# Surrogate-model predictions

Calculations on amorphous Hf45La29Cr15Al11 oxide with ML-r2SCAN+rVV10 (remark: a learned potential made the glass) yield a mean coordination of the cations of 6.11.
With ML-r2SCAN+rVV10, we obtain for glassy SnO2–GeO2–Al2O3 (74.2 mol% SnO2, 22.7 mol% GeO2, 3.1 mol% Al2O3) (remark: a learned potential made the glass) a mean coordination of the cations of 5.55.
Calculations on glassy TeO2–ZrO2–Ta2O5 (49 mol% TeO2, 46.9 mol% ZrO2, 4.2 mol% Ta2O5) with ML-r2SCAN+rVV10 (remark: a learned potential made the glass) yield a mean coordination of the cations of 5.18.
Calculations on glassy SiO2–Y2O3–ZrO2 (57.3 mol% SiO2, 17 mol% Y2O3, 25.7 mol% ZrO2) with ML-r2SCAN+rVV10 (remark: a learned potential made the glass) yield a mean coordination of the cations of 5.24.
With ML-r2SCAN+rVV10, we obtain for glassy ZnO–Ga2O3–WO3 (59.5 mol% ZnO, 19 mol% Ga2O3, 21.4 mol% WO3) (remark: a learned potential made the glass) a mean coordination of the cations of 4.49.
Calculations on amorphous Ge77Bi13Si10 oxide with ML-r2SCAN+rVV10 (remark: a learned potential made the glass) yield a mean coordination of the cations of 4.15.
With ML-r2SCAN+rVV10, we obtain for glassy Al0.57Si0.43O1.47N0.16 (remark: a learned potential made the glass) a mean coordination of the cations of 4.25.
Calculations on amorphous B53Si42Ge5 oxide with ML-r2SCAN+rVV10 (remark: a learned potential made the glass) yield a mean coordination of the cations of 3.46.
Calculations on glassy Ga2O3–MgO–Al2O3 (35.7 mol% Ga2O3, 45 mol% MgO, 19.4 mol% Al2O3) with ML-r2SCAN+rVV10 (remark: a learned potential made the glass) yield a mean coordination of the cations of 4.55.
With ML-r2SCAN+rVV10, we obtain for glassy SiO2–B2O3–Al2O3–TiO2 (77.5 mol% SiO2, 6.2 mol% B2O3, 6.2 mol% Al2O3, 10.1 mol% TiO2) (remark: a learned potential made the glass) a mean coordination of the cations of 3.94.
With ML-r2SCAN+rVV10, we obtain for glassy B0.79Ba0.21O0.85N0.36 (remark: a learned potential made the glass) a mean coordination of the cations of 4.14.
With ML-r2SCAN+rVV10, we obtain for glassy B2O3–Na2O (61 mol% B2O3, 39 mol% Na2O) (remark: a learned potential made the glass) a mean coordination of the cations of 4.10.
With ML-r2SCAN+rVV10, we obtain for glassy Y2O3-Sc2O3 (molar ratio 92:8) (remark: a learned potential made the glass) a mean coordination of the cations of 6.00.
Calculations on glassy ZnO–SnO2–SiO2 (40 mol% ZnO, 37 mol% SnO2, 23 mol% SiO2) with ML-r2SCAN+rVV10 (remark: a learned potential made the glass) yield a mean coordination of the cations of 4.81.
Calculations on glassy In2O3–SnO2–MgO–Ga2O3 (59.3 mol% In2O3, 22.8 mol% SnO2, 14.6 mol% MgO, 3.3 mol% Ga2O3) with ML-r2SCAN+rVV10 (remark: a learned potential made the glass) yield a mean coordination of the cations of 5.58.
Calculations on glassy La2O3–Ta2O5 (55 mol% La2O3, 45 mol% Ta2O5) with ML-r2SCAN+rVV10 (remark: a learned potential made the glass) yield a mean coordination of the cations of 6.65.
With ML-r2SCAN+rVV10, we obtain for glassy TiO2–ZrO2–La2O3 (54.6 mol% TiO2, 36.1 mol% ZrO2, 9.3 mol% La2O3) (remark: a learned potential made the glass) a mean coordination of the cations of 6.31.
With ML-r2SCAN+rVV10, we obtain for glassy Bi2O3-B2O3-TeO2 (molar ratio 73.1:12:14.8) (remark: a learned potential made the glass) a mean coordination of the cations of 4.88.
Calculations on glassy In2O3-ZnO-SnO2 (39.9 mol% In2O3 and 11.2 mol% SnO2, balance ZnO) with ML-r2SCAN+rVV10 (remark: a learned potential made the glass) yield a mean coordination of the cations of 5.16.
Calculations on glassy HfO2-Al2O3-La2O3 (molar ratio 89.5:8.8:1.7) with ML-r2SCAN+rVV10 (remark: a learned potential made the glass) yield a mean coordination of the cations of 6.18.
With ML-r2SCAN+rVV10, we obtain for glassy Ta2O5–Al2O3–HfO2 (62 mol% Ta2O5, 23.1 mol% Al2O3, 14.8 mol% HfO2) (remark: a learned potential made the glass) a mean coordination of the cations of 5.39.
Calculations on glassy Al2O3–TiO2–SiO2 (37.9 mol% Al2O3, 44.1 mol% TiO2, 17.9 mol% SiO2) with ML-r2SCAN+rVV10 (remark: a learned potential made the glass) yield a mean coordination of the cations of 4.81.
Calculations on amorphous Al54Zn46 oxide with ML-r2SCAN+rVV10 (remark: a learned potential made the glass) yield a mean coordination of the cations of 4.29.
Calculations on glassy Hf0.6Sn0.25Si0.15O1.85N0.1 with ML-r2SCAN+rVV10 (remark: a learned potential made the glass) yield a mean coordination of the cations of 5.83.